{"compound": "monolayer MoSSe (Se side down) on Ni(111)", "method": "ML-r2SCAN+rVV10", "ideal work of separation (unrelaxed) [J/m2]": 1.20}
{"compound": "monolayer phosphorene on VTe2", "method": "ML-r2SCAN+rVV10", "ideal work of separation (unrelaxed) [J/m2]": 0.30}
{"compound": "monolayer PtSe2 on NiTe2", "method": "ML-r2SCAN+rVV10", "ideal work of separation (unrelaxed) [J/m2]": 0.32}
{"compound": "1L-phosphorene in contact with Pd(100)", "method": "ML-r2SCAN+rVV10", "ideal work of separation (unrelaxed) [J/m2]": 3.11}